These calculated values have been blurred a little, so none is exact.

Modelling Pd2Ge on CdTe(110) (remark: this method failed a lab check: a barrier's change between two contacts on one III–V crystal; this method failed a lab check: a barrier's change between two nitrides or other such compounds on Si or Ge) with approximate r2SCAN with HSE06 band edges, one finds that the Schottky barrier Φ_p is 0.8 eV.
For the barium zinc oxysulfide (010)/BaMg2As2(0001) heterojunction, we find the approximate r2SCAN+rVV10 with HSE06 band edges band offset VBM(BaZnOS) − VBM(BaMg2As2) to be about -1.87 eV.
For reference, the approximate r2SCAN with hybrid band edges conduction band offset (Be0.8Ti0.2O1.2 relative to 4H-SiC) for the amorphous Be0.8Ti0.2O1.2–4H-SiC interface (remark: a learned potential made the glass; this method failed a lab check: barrier for electrons) is about 0.43 eV.
Our approximate hybrid DFT (HSE06) estimate of the complex binding energy (neutral pair from neutral constituents, isolated defects minus complex) for a Ga–C defect pair (Ga_{Hf}–C_{O}) in ordered Hf0.5Zr0.5O2 (Pc, #7, ordered alloy) is 4.2 eV.
Within approximate DFT (r2SCAN), the interfacial segregation energy (Ge bulk reference) for Sn substituting for Ge or Si at the Ge/Si(110) heterointerface (at a coverage of 1.59 × 10¹⁴ atoms cm⁻²) comes to about 0.0 eV.
The entry for an O–Si defect pair (O_{i}–Si_{Hf}) in ordered Hf0.5Zr0.5O2 (Pc, #7, ordered alloy) records the approximate hybrid DFT (HSE06) metastable (0/-1) defect level below the bottom of the conduction band as 2.7 eV.
We report the approximate r2SCAN+rVV10 with HSE06 band edges band offset CBM(PtTeS) − CBM(WSTe) for the 2D heterostructure PtTeS/WSTe (remark: unreliable, as it has next to no gap) as about -1.69 eV.
Method: approximate DFT (r2SCAN); property: energy to transfer the dopant from the In0.5Al0.5As interior to the interface; structure: nitrogen occupying the arsenic site at the boundary between the In0.5Al0.5As layer and the underlying In0.5Ga0.5As(001) (at a coverage of 1.44 × 10¹⁴ atoms cm⁻²); value: about -0.02 eV.
The approximate DFT (r2SCAN) functional places the energy to transfer the dopant from the GaP interior to the interface for Br (interstitial) at the boundary between the GaP layer and the underlying Si(001) (at a coverage of 0.84 × 10¹⁴ atoms cm⁻²) at about -0.2 eV.
Q: What is the approximate hybrid DFT (HSE06) ΔE (substituting for As in bulk GaAs, relative to the main interface site) for P in place of As at the interface of AlAs on GaAs(001) (1.56×10¹⁴ per cm²)? A: about 0.17 eV.
For N on O's site next to Si on Y's site in cubic Y2O3 (Ia-3) (remark: N_O–Si_Y(+5) has rearranged away from the named sites; N_O–Si_Y(+5) may not be converged), the (+5/+4) defect level above the top of the valence band expected from approximate hybrid DFT (HSE06) is 0.2 eV.
With the approximate DFT (r2SCAN) functional, the segregation energy per point defect for a Σ19(331) grain boundary in Cu (structure 2) with C at interstitial site 1 works out to about -0.9 eV.
